Q: What does ML-r²SCAN+rVV10 with HSE06 band edges give for a film of K(110) on MgO(001)?
A: The n-type SBH is 2.43 eV.

Q: What does ML-r2SCAN meta-GGA give for the Se impurity in Al at T = 850 K?
A: The free energy change per solute atom on segregation from the bulk to grain boundaries is -0.87 eV.

Task: estimate the ML-r²SCAN+rVV10 result for KFeTe2 [C2/c].
Answer: effective mass (holes) 0.81 m₀

Task: estimate the ML-r²SCAN+rVV10 result for RbLiZrBr6 [P-31c].
Answer: effective mass (holes) 9.2 m₀